Just to confirm, the room-temperature ML-estimated Debye temperature of SrFe2N4 is 388 K. Just to confirm, the room-temperature ML-estimated Debye temperature of SrMg9Rh2 is 332 K.